Estimates for ideal, clean interfaces

P6₃/mmc Ru₂B₃(101̄1)/P6₃/mmc Ti₂GaN(0001) stack
functional: estimated r²SCAN+rVV10
interfacial work of separation: 5.71 J/m^2

Fm-3m Pd(110) on C2/m ZnV2O6(001)
functional: estimated r²SCAN+rVV10
remark: this method failed a lab check: work of separation
interfacial work of separation: 1.14 J/m^2

I4̄2m Cu₂HgSiTe₄(001)/Immm RbO(001) stack
functional: estimated r²SCAN+rVV10
interfacial work of separation: 0.29 J/m^2

P2₁/m TaSe₃(001)/Pbcn Rh₂S₃(010) stack
functional: estimated r²SCAN+rVV10
remark: this method failed a lab check: work of separation
interfacial work of separation: 0.56 J/m^2

R3̄c AlF₃(101̄4)/P2₁3 RuSi(100) stack
functional: estimated r²SCAN+rVV10
interfacial work of separation: 0.52 J/m^2

Fm3̄m Mg₂Si(110)/F4̄3m ZnSe(110) stack
functional: estimated r²SCAN+rVV10
interfacial work of separation: 0.73 J/m^2

Fm-3m Au(111) on Pnma ScAlO3(001)
functional: estimated r²SCAN+rVV10
remark: this method failed a lab check: work of separation
interfacial work of separation: 0.86 J/m^2

Pm-3m LaCd(110) on I41/a BaWO4(001)
functional: estimated r²SCAN+rVV10
remark: this method failed a lab check: work of separation
interfacial work of separation: 0.84 J/m^2

Pnma Co₂Si(001)/P4/mbm Hf₃Ge₂(110) stack
functional: estimated r²SCAN+rVV10
interfacial work of separation: 4.62 J/m^2

Fdd2 Sr₃As₄(010)/R3̄m Bi₂Te₃(0001) stack
functional: estimated r²SCAN+rVV10
interfacial work of separation: 0.42 J/m^2

P6/mmm AlB₂(101̄2)/I4/mcm Hf₂Si(211) stack
functional: estimated r²SCAN+rVV10
interfacial work of separation: 3.7 J/m^2

I4/mcm Pt3Ge(112) on Pm-3m VIr3(110)
functional: estimated r²SCAN+rVV10
interfacial work of separation: 4.44 J/m^2

scheelite-structured HfGeO₄(112)/Pt(111) interface
functional: estimated r²SCAN+rVV10
remark: this method failed a lab check: a work of adhesion's change between two substrates
interfacial work of separation: 1.48 J/m^2

Pnma IrSi(011)/P2/c ZnWO₄(110) stack
functional: estimated r²SCAN+rVV10
remark: this method failed a lab check: work of separation
interfacial work of separation: 2.44 J/m^2

Pm3̄m MgPd(110)/P6₃/m Nb₃S₄(101̄0) stack
functional: estimated r²SCAN+rVV10
interfacial work of separation: 1.5 J/m^2

B-terminated aluminium diboride-structured NbB₂(0001)/Pt₃Sn(111) interface
functional: estimated r²SCAN+rVV10
remark: this method has passed no lab check, and failed one on pairs that react
interfacial work of separation: 2.98 J/m^2

Cmcm ScGe2(010) on Pm-3n Nb3Pt(111)
functional: estimated r²SCAN+rVV10
interfacial work of separation: 3.83 J/m^2

Fm3̄m Ca(100)/Fd3̄m HfW₂(100) stack
functional: estimated r²SCAN+rVV10
interfacial work of separation: 2.55 J/m^2

P6/mmm YGa₂(0001)/Im3̄m W(110) stack
functional: estimated r²SCAN+rVV10
interfacial work of separation: 3.62 J/m^2

Sr-terminated orthorhombic perovskite-structured SrSnO₃(010)/Ir(001) interface
functional: estimated r²SCAN+rVV10
remark: this method failed a lab check: a work of adhesion's change between two substrates
interfacial work of separation: 1.2 J/m^2

Im-3m Ta(110) on P-6m2 WC(11-20)
functional: estimated r²SCAN+rVV10
interfacial work of separation: 5.33 J/m^2

P2₁/m TaSe₃(001)/Cmc2₁ BaZnF₄(010) stack
functional: estimated r²SCAN+rVV10
remark: this method failed a lab check: work of separation
interfacial work of separation: 0.24 J/m^2

P2₁/m Zn₃Mo₂O₉(101)/I222 Ag₂BaSnS₄(001) stack
functional: estimated r²SCAN+rVV10
interfacial work of separation: 0.58 J/m^2

I41/amd MoB(001) on Im-3m Ir3Ge7(100)
functional: estimated r²SCAN+rVV10
interfacial work of separation: 2.57 J/m^2

C2/m TaSb₂(001)/P6₃/mmc BN(0001) stack
functional: estimated r²SCAN+rVV10
remark: this method failed a lab check: work of separation
interfacial work of separation: 0.37 J/m^2

Fm3̄m Cu(111)/F4̄3m CdTe(111)A stack
functional: estimated r²SCAN+rVV10
remark: this method failed a lab check: work of separation
interfacial work of separation: 1.13 J/m^2

Fd-3m ZrW2(110) on P63/mmc Nb4AlC3(0001)
functional: estimated r²SCAN+rVV10
interfacial work of separation: 4.65 J/m^2

Pnnm PtGe2(110) on P63/mcm Ti5Si3(10-10)
functional: estimated r²SCAN+rVV10
interfacial work of separation: 3.26 J/m^2

MnP-structured NiSi(111)/AgMg(110) interface
functional: estimated r²SCAN+rVV10
remark: this method has passed no lab check, and failed one on pairs that react
interfacial work of separation: 2.33 J/m^2

Pm3̄n Nb₃Te(110)/R3̄m PdCoO₂(0001) stack
functional: estimated r²SCAN+rVV10
interfacial work of separation: 5.72 J/m^2

Fm3̄m VH₂(111)/Fm3̄m KH(110) stack
functional: estimated r²SCAN+rVV10
remark: this method failed a lab check: work of separation
interfacial work of separation: 0.39 J/m^2

Pm3̄m CuAu₃(111)/P3̄m1 HfSe₂(0001) stack
functional: estimated r²SCAN+rVV10
remark: this method failed a lab check: work of separation
interfacial work of separation: 0.65 J/m^2